Q: What does ML-GGA-PBEsol give for ZrU6TiSi10 (space group P-1)?
A: The resistivity ρ at 300 K is 114 μΩ cm.

Q: What does ML-r²SCAN give for Ca₂Pd₃ (space group R3̄m, rhombohedral)?
A: The resistivity ρ at 300 K is 14.2 μΩ cm.

Q: What does ML-r²SCAN give for Ga₃Ni₅Sb₃Pd₅ (space group R3̄m, rhombohedral)?
A: The resistivity ρ at 300 K is 18.9 μΩ cm.

Q: What does ML-r²SCAN give for L12 NbAl₃?
A: The resistivity ρ at 300 K is 12.6 μΩ cm.

Task: estimate the ML-r²SCAN result for YBaNi₂Si₂ (space group P6̄m2, hexagonal).
Answer: resistivity ρ at 300 K 29.1 μΩ cm

Q: What does ML-GGA-PBEsol give for Mn₃ReCo₄ (space group P4/mmm, tetragonal)?
A: The resistivity ρ at 300 K is 27.7 μΩ cm.

Task: estimate the ML-PBEsol+SOC result for ZrN (space group Fm3̄m, cubic).
Answer: resistivity ρ at 300 K 11.5 μΩ cm

Q: What does ML-r²SCAN give for Sr₂In₅Sn (space group I4mm, tetragonal)?
A: The resistivity ρ at 300 K is 42.2 μΩ cm.

Q: What does ML-r²SCAN give for TaNi₁₅Ge₄ (space group P4/mmm, tetragonal)?
A: The resistivity ρ at 300 K is 48 μΩ cm.

Task: estimate the ML-r²SCAN result for Sr₆Y₈TlAg₂S₅ (space group I4/mmm, tetragonal).
Answer: resistivity ρ at 300 K 75 μΩ cm

Q: What does ML-r²SCAN give for LaTh₃N₄ (space group Cmmm, orthorhombic)?
A: The resistivity ρ at 300 K is 22.8 μΩ cm.

Task: estimate the ML-r²SCAN result for Ba₂MgSn₃As₃Pd₆ (space group P3m1, trigonal).
Answer: resistivity ρ at 300 K 36.0 μΩ cm